ZnO(0001̄)/YPd₃ interface
functional: ML-r²SCAN with HSE06 band edges
remark: this method failed a lab check
electron injection barrier: 0.00 eV

F-terminated diamond(100)/Zr₅Ge₃ interface
functional: ML-r²SCAN with HSE06 band edges
remark: this method failed a lab check
electron injection barrier: 0.45 eV

Cd₂SeTe(001)/NbAl₃ interface
functional: ML-r²SCAN with HSE06 band edges
remark: this method failed a lab check
electron injection barrier: -0.12 eV

F-terminated diamond(111)/IrSn interface
functional: ML-r²SCAN with HSE06 band edges
remark: this method failed a lab check
electron injection barrier: 0.99 eV

SiGe(100)/FeB₄ interface
functional: ML-r²SCAN with HSE06 band edges
remark: this method failed a lab check
electron injection barrier: 0.68 eV

TiAl3 on 4H-SiC(000-1)
functional: ML-r²SCAN with HSE06 band edges
remark: this method failed a lab check
electron injection barrier: 2.23 eV

Ge(100)/YPd₃ interface
functional: ML-r²SCAN with HSE06 band edges
remark: this method failed a lab check
electron injection barrier: 0.53 eV

Si(110)/TiRu interface
functional: ML-r²SCAN with HSE06 band edges
remark: this method failed a lab check
electron injection barrier: 0.43 eV

TaC on GaN(10-10)
functional: ML-r²SCAN with HSE06 band edges
remark: this method failed a lab check
electron injection barrier: 0.54 eV

AlN(0001̄)/Fe₃Sn interface
functional: ML-r²SCAN with HSE06 band edges
remark: this method failed a lab check
electron injection barrier: 3.01 eV

RhBi on c-BN(110)
functional: ML-r²SCAN with HSE06 band edges
remark: this method failed a lab check
electron injection barrier: 2.55 eV

H-terminated diamond(111)/ZrIr₂ interface
functional: ML-r²SCAN with HSE06 band edges
remark: this method failed a lab check
electron injection barrier: 4.05 eV

Ge(110)/TiH₂ interface
functional: ML-r²SCAN with HSE06 band edges
remark: this method failed a lab check
electron injection barrier: 0.48 eV

AlN(0001)/PdSn interface
functional: ML-r²SCAN with HSE06 band edges
remark: this method failed a lab check
electron injection barrier: 2.56 eV

Zr2Pd on α-Ga2O3(0001)
functional: ML-r²SCAN with HSE06 band edges
remark: this method failed a lab check
electron injection barrier: 0.00 eV

ScB2 on InAlAs2(001)
functional: ML-r²SCAN with HSE06 band edges
remark: this method failed a lab check
electron injection barrier: 0.44 eV

Nb3Te on Si(001), with segregated Ba
functional: ML-r²SCAN with HSE06 band edges
remark: this method failed a lab check
electron injection barrier: 0.28 eV

Si(111)/BaGe interface, with Pt segregation
functional: ML-r²SCAN with HSE06 band edges
remark: this method failed a lab check
electron injection barrier: 0.63 eV

H-terminated diamond(100)/HfGe₂ interface
functional: ML-r²SCAN with HSE06 band edges
remark: this method failed a lab check
electron injection barrier: 4.77 eV

c-BN(001)/HfRh interface
functional: ML-r²SCAN with HSE06 band edges
remark: this method failed a lab check
electron injection barrier: 3.21 eV

InAlAs₂(001)/CuSe₂ interface
functional: ML-r²SCAN with HSE06 band edges
remark: this method failed a lab check
electron injection barrier: 0.67 eV

3C-SiC(100)/LaCu₂ interface
functional: ML-r²SCAN with HSE06 band edges
remark: this method failed a lab check
electron injection barrier: 0.50 eV

c-BN(001)/Pd interface
functional: ML-r²SCAN with HSE06 band edges
remark: this method failed a lab check
electron injection barrier: 3.58 eV

AlAs(001)/WRh₃ interface
functional: ML-r²SCAN with HSE06 band edges
remark: this method failed a lab check
electron injection barrier: 0.95 eV

InAs(110)/ScRh₃ interface
functional: ML-r²SCAN with HSE06 band edges
remark: this method failed a lab check
electron injection barrier: -0.49 eV

AlN(0001)/ZrNi₂Ga interface
functional: ML-r²SCAN with HSE06 band edges
remark: this method failed a lab check
electron injection barrier: 2.54 eV

CdTe(001)/TiPt₈ interface
functional: ML-r²SCAN with HSE06 band edges
remark: this method failed a lab check
electron injection barrier: 0.54 eV

β-Ga₂O₃(001)/PtGe₂ interface
functional: ML-r²SCAN with HSE06 band edges
remark: this method failed a lab check
electron injection barrier: 0.99 eV

4H-SiC(0001)/PdCu interface
functional: ML-r²SCAN with HSE06 band edges
remark: this method failed a lab check
electron injection barrier: 1.57 eV

ScPd3 on Si(110)
functional: ML-r²SCAN with HSE06 band edges
remark: this method failed a lab check
electron injection barrier: 0.55 eV

GaN(0001̄)/PtSn interface
functional: ML-r²SCAN with HSE06 band edges
remark: this method failed a lab check
electron injection barrier: 1.63 eV

AlGaSb₂(001)/PdGa₅ interface
functional: ML-r²SCAN with HSE06 band edges
remark: this method failed a lab check
electron injection barrier: 0.53 eV